Calculated results with some random noise added

* bixbyite In2O3, indium vacancy next to interstitial hydrogen: approximate HSE06 neutral complex dissociation energy 2.01 eV
* zinc-blende GaAs (F-43m), Be substituting for Ga paired with substitutional Ga on the As site at nearest-neighbour distance: approximate HSE06 charge-conserving binding energy for Be_Ga(-1) + Ga_As(-1) → Be_Ga–Ga_As(-2) 0.02 eV
* wurtzite GaN (P63mc), F on N's site next to In on Ga's site: approximate HSE06 reaction energy gain for F_N(0) + In_Ga(0) → F_N–In_Ga(0) 1.04 eV
* zircon-type ZrSiO4, P_Si-Y_Zr pair: approximate HSE06 complex binding energy for total charge +1 0.18 eV